Surrogate-model predictions

We ran ML-r2SCAN+rVV10 on orthorhombic FeP2(001) grown on orthorhombic ZrO2(210) and found that its separation work is 1.6 J m⁻². When cubic CoSi(100) grown on tetragonal MoB(001) is calculated with ML-r2SCAN+rVV10, the separation work is 4 J m⁻². When cubic TiIr3(100) grown on cubic Al(111) is calculated with ML-r2SCAN+rVV10, the separation work is 5.6 J m⁻². When the Li(110)/orthorhombic perovskite-type LaGaO3(010) interface is calculated with ML-r2SCAN+rVV10 (remark: this method failed a lab check: a work of adhesion's change between two substrates), the ideal work of separation (W_sep) is 3.2 J m⁻². We ran ML-r2SCAN+rVV10 on trigonal CaCd2Sb2(10-11) grown on TiO2(100) (P42/mnm) and found that its separation work is 0.6 J m⁻². We ran ML-r2SCAN+rVV10 on Fm-3m Rb2TeCl6(110) on Fm-3m ThO2(111) and found that its separation work is 0.3 J m⁻². When Cmcm NiB(010) on C2/m Al2O3(100) is calculated with ML-r2SCAN+rVV10 (remark: this method failed a lab check: work of separation), the separation work is 0.8 J m⁻². When rhombohedral MoS2(0001) grown on tetragonal SrMoO4(001) is calculated with ML-r2SCAN+rVV10, the separation work is 0.3 J m⁻². We ran ML-r2SCAN+rVV10 on cubic NbN(100) grown on cubic Rb3AuO(110) (remark: this method failed a lab check: work of separation) and found that its separation work is 0.4 J m⁻². When Fm-3m Cu(111) on Cmcm ZrGe2(021) is calculated with ML-r2SCAN+rVV10, the separation work is 2.3 J m⁻². We ran ML-r2SCAN+rVV10 on Pm-3m TmTl(100) on Fm-3m CaF2(110) (remark: this method failed a lab check: work of separation) and found that its separation work is 1.2 J m⁻². We ran ML-r2SCAN+rVV10 on cubic Pd(111) grown on hexagonal BaAgSb(10-10) (remark: this method failed a lab check: work of separation) and found that its separation work is 1.9 J m⁻². We ran ML-r2SCAN+rVV10 on TiSi2(001) (Fddd) grown on cubic NaH(100) (remark: this method failed a lab check: work of separation) and found that its separation work is 0.8 J m⁻². When cubic AlP(111)A grown on InSe(0001) (P-6m2) is calculated with ML-r2SCAN+rVV10, the separation work is 0.5 J m⁻². We ran ML-r2SCAN+rVV10 on P63/mmc AuSn(0001) on R-3m YOF(0001) (remark: this method failed a lab check: work of separation) and found that its separation work is 0 J m⁻². We ran ML-r2SCAN+rVV10 on tetragonal IrO2(100) grown on cubic CdTe(110) (remark: this method failed a lab check: work of separation) and found that its separation work is 1.2 J m⁻². We ran ML-r2SCAN+rVV10 on cubic Mo(110) grown on hexagonal Pd2Si(10-10) and found that its separation work is 4.2 J m⁻². When cubic SrTl(110) grown on monoclinic Ga2O3(100) is calculated with ML-r2SCAN+rVV10 (remark: this method failed a lab check: work of separation), the separation work is 1.2 J m⁻². When cubic RbCl(100) grown on tetragonal Li2CN2(101) is calculated with ML-r2SCAN+rVV10, the separation work is 0.4 J m⁻². When rhombohedral CaSnO3(01-12) grown on hexagonal MoTe2(0001) is calculated with ML-r2SCAN+rVV10, the separation work is 0.4 J m⁻². We ran ML-r2SCAN+rVV10 on Pnma TiSi(110) on P4/nmm ZrSiS(001) and found that its separation work is 1 J m⁻². When hexagonal Hf5Ge3(10-10) grown on monoclinic Sr2B2O5(001) is calculated with ML-r2SCAN+rVV10 (remark: this method failed a lab check: work of separation), the separation work is 1.8 J m⁻². When P63/mmc Dy(0001) on R-3m NiBr2(0001) is calculated with ML-r2SCAN+rVV10 (remark: this method failed a lab check: work of separation), the separation work is 1.1 J m⁻². We ran ML-r2SCAN+rVV10 on Pm-3m HoRh(111) on Fm-3m NiO(100) (remark: this method failed a lab check: work of separation) and found that its separation work is 1.9 J m⁻².